Provenance: each value below was estimated by a machine-learned model emulating the named method, and none was calculated or measured. Some random noise has been added.

We consider an interface holding N impurities at 3.8e14 cm⁻² between Cd(0001) and B-ended aluminium diboride-type ZrB$_{2}$(0001) (remark: this method has passed no lab check, and failed one on pairs that react), for which the estimated r²SCAN+rVV10 relaxed separation work is 1.4 J/m^2.
The entry for the Sr(111)/anti-CdI2-type Ta$_{2}$C(01-11) junction incorporating 7.9 atoms/nm² of H (remark: this method has passed no lab check, and failed one on pairs that react) records the estimated r²SCAN+rVV10 interfacial work of separation as 1.6 J/m^2.
[estimated DFT-HSE06] The pairing energy (> 0 is attractive) for neutral pair from neutral constituents for the Te_O–Nb_Sc center in cubic Sc2O3 is -0.1 eV.
For a defect pair of Zr in an interstitial position and Sr replacing Sn in rutile O<sub>2</sub>Sn, the estimated DFT-HSE06 pairing energy (neutral defects, positive = bound) is 5.5 eV.
What does estimated DFT-HSE06 give for the E_bind (neutral defects, isolated defects minus complex) of the barium–titanium complex (BaSi–TiSi) in diamond cubic silicon? 2.2 eV.
For the sequential binding energy (energy with which the preformed neutral cluster holds one further neutral interstitial) for one W atom in an interstitial position attached to the B3V cluster in diamond-cubic Ge, the estimated DFT-HSE06 value is 4.9 eV.
Next is a layer of Sn(100) on a substrate of B-ended aluminium diboride-type ScB$_{2}$(11-21) with H at a dose of 2.9e14 cm^-2 sandwiched between them (remark: this method has passed no lab check, and failed one on pairs that react), where estimated r²SCAN+rVV10 puts the relaxed work of adhesion at 1.8 J/m^2.
The estimated r²SCAN+rVV10 prediction for the interfacial work of separation of the W(110)-on-rock salt-type NbN(110) interface carrying F at a coverage of 0.25 ML (remark: this method has passed no lab check, and failed one on pairs that react) is 1.9 J/m^2.
For the Ga-Sr pair (Ga_Sn–Sr_Sn) in tetragonal stannous oxide, estimated DFT-HSE06 gives the binding energy (positive = bound) for neutral pair from neutral constituents as 0.7 eV.
With estimated DFT-r2SCAN, the impurity-modified work of separation for anti-CdI2-type Ta$_{2}$C(01-12) coated with Ru(0001), with H at an areal density of 2.2 nm^-2 at the boundary (remark: not checked against measurements) is 3.3 J/m^2.
Here the interstitial trapping energy for the Cl_i defect attached to a single Be3V defect in Si (remark: all defects neutral) is given by estimated DFT-HSE06 as 5.74 eV.
Turning to the Ag(001)/rutile-type SnO$_{2}$(101) stack with 9.8 atoms of N per square nanometre between the layers (remark: not checked against measurements), the estimated DFT-r2SCAN relaxed separation work (lower of the values for leaving the impurity on the film or on the substrate) amounts to 0.0 J/m^2.
